Neural-network predictions for known or invented materials:

We ran ML-DFT-r2SCAN on Ta2BeReB4W3 (F-43m) and found that its colour CIELAB (L*) is 80.
We ran ML-r²SCAN+rVV10 on La2PPt (P4/nmm) and found that its colour CIELAB (L*) is 65.
When Ti4Fe5Sn (P4/mmm) is calculated with ML-DFT-r2SCAN, the colour CIELAB (L*) is 76.
When Rh5Au5Ca2 (Cmc21) is calculated with ML-DFT-r2SCAN, the colour CIELAB (L*) is 82.
We ran ML-DFT-r2SCAN on La2Ni2Ga (Immm) and found that its colour CIELAB (L*) is 80.
We ran ML-DFT-r2SCAN on Ba2ZrRhIn6 (R-3m) and found that its colour CIELAB (L*) is 79.
We ran ML-r²SCAN+U on LuNi7O8 (I4/mmm) and found that its colour CIELAB (L*) is 54.
When Sc4PtGaO (Cmcm) is calculated with ML-DFT-r2SCAN, the colour CIELAB (L*) is 76.
We ran ML-DFT-r2SCAN on LaIn3 (P63/mmc) and found that its colour CIELAB (L*) is 86.
When La2Y4Mg4Sn2O7 (Pm) is calculated with ML-DFT-r2SCAN, the colour CIELAB (L*) is 65.
When GaMg4Pd5 (P4/mmm) is calculated with ML-DFT-r2SCAN, the colour CIELAB (L*) is 82.
When Zr4Au2O (I4/mmm) is calculated with ML-DFT-r2SCAN, the colour CIELAB (L*) is 77.
We ran ML-DFT-r2SCAN on Ta3C2Sb (Amm2) and found that its colour CIELAB (L*) is 79.
When Pr3Rh2Al3 (Cmcm) is calculated with ML-DFT-r2SCAN, the colour CIELAB (L*) is 78.
When Sc2Ba (Cmcm) is calculated with ML-DFT-r2SCAN, the colour CIELAB (L*) is 79.
When La2Ir2Cu (Immm) is calculated with ML-DFT-r2SCAN, the colour CIELAB (L*) is 75.
When ZrSc2Fe9Ni2Ge11 (Pm) is calculated with ML-DFT-r2SCAN, the colour CIELAB (L*) is 76.
We ran ML-DFT-r2SCAN on Li13Zn11N12 (P1) and found that its colour CIELAB (L*) is 50.
We ran ML-DFT-r2SCAN on MgNi2RhP (P4/mmm) and found that its colour CIELAB (L*) is 77.
When Ti3AlFe12 (P4/mmm) is calculated with ML-DFT-r2SCAN, the colour CIELAB (L*) is 81.
We ran ML-DFT-r2SCAN on La2Pd14Pt3Rh7 (P-1) and found that its colour CIELAB (L*) is 84.
When La2Pd3Zn (Fmmm) is calculated with ML-DFT-r2SCAN, the colour CIELAB (L*) is 73.
We ran ML-DFT-r2SCAN on Ti5TaRh4 (P4/mmm) and found that its colour CIELAB (L*) is 74.
We ran ML-DFT-r2SCAN on Zn5Fe9CuGe4 (R-3m) and found that its colour CIELAB (L*) is 77.